Surrogate-model predictions

At the ML-r2SCAN+rVV10 level, a film of ZrIr3(111) (Pm-3m) on Ni2Ge(001) (Pnma) shows an ideal work of separation (W_sep) of 4.33 J m-2. At the ML-r2SCAN+rVV10 level, a film of LaCd(110) (Pm-3m) on MoN(10-11) (P63mc) shows an ideal work of separation (W_sep) of 2.67 J m-2.